Estimated by a model fitted to DFT

## HfSi(001) (Pnma) on top of HgCdTe<sub>2</sub>(001) (P-4m2) [zincblende (100)]
ML-estimated r2SCAN+rVV10 results
remark: this method failed a lab check: work of separation
work of separation: 1.1 J/m²

## P6/mmm LaCu2(0001) on I4/mmm Pa(110)
ML-estimated r2SCAN+rVV10 results
work of separation: 3.26 J/m²

## YIr<sub>2</sub>(111) (Fd-3m) on top of Re(10-10) (P6<sub>3</sub>/mmc)
ML-estimated r2SCAN+rVV10 results
work of separation: 4.62 J/m²

## SrF<sub>2</sub>(111) (Fm-3m) on top of GeTe(111) (Fm-3m)
ML-estimated r2SCAN+rVV10 results
work of separation: 0.32 J/m²

## PtCoO<sub>2</sub>(0001) (R-3m) on top of Pd(100) (Fm-3m)
ML-estimated r2SCAN+rVV10 results
work of separation: 4.85 J/m²

## Ag(001)/diamond-structured C(110)
ML-estimated r2SCAN+rVV10 results
remark: this method failed its lab check
work of separation: 2.04 J/m²

## Nb<sub>3</sub>Si(100) (P4<sub>2</sub>/n) on top of HfSi(210) (Pnma)
ML-estimated r2SCAN+rVV10 results
work of separation: 3.67 J/m²

## Na(110) (Im-3m) on top of Ca<sub>3</sub>WO<sub>6</sub>(10-1) (P2<sub>1</sub>/c)
ML-estimated r2SCAN+rVV10 results
remark: this method failed a lab check: work of separation
work of separation: 1.03 J/m²

## CdS(11-20) (P6<sub>3</sub>mc) on top of AgScO<sub>2</sub>(11-20) (R-3m)
ML-estimated r2SCAN+rVV10 results
work of separation: 0.67 J/m²

## AgCd<sub>2</sub>GaS<sub>4</sub>(100) (Pmn2<sub>1</sub>) on top of SrS(100) (Fm-3m)
ML-estimated r2SCAN+rVV10 results
work of separation: 0.5 J/m²

## P-3m1 Sb2Te(0001) on Fm-3m Cu(100)
ML-estimated r2SCAN+rVV10 results
work of separation: 1.38 J/m²

## GdSb(100) (Fm-3m) on top of MoSi<sub>2</sub>(001) (I4/mmm)
ML-estimated r2SCAN+rVV10 results
work of separation: 1.86 J/m²